A fitted model's guesses for real and hypothetical materials.

ML-r2SCAN+rVV10 with HSE06 band edges run on O7 S1 Te2 (Pmn2₁, orthorhombic), Te-site F (F_{Te}) (remark: further charges may be stable) finished: (0/+1) charge transition level below the CBM = 3.71 eV
ML-r2SCAN with HSE06 band edges run on Ca2 Ga1 N4 P1 (Pmn2₁, orthorhombic), antisite N on the Ga sublattice (N_{Ga}) (remark: further charges may be stable) finished: (0/+1) charge transition level below the CBM = 2.56 eV
ML-hybrid DFT (HSE06) run on As6O13(TeO3)2 (P63/m), C on As's site (remark: further charges may be stable) finished: (0/+1) charge transition level below the CBM = 3.12 eV
ML-hybrid DFT (HSE06) run on As4 Ba3 Nb2 O18 (P1̄, triclinic), interstitial H (Hᵢ) (remark: further charges may be stable) finished: (0/+1) charge transition level below the CBM = 1.31 eV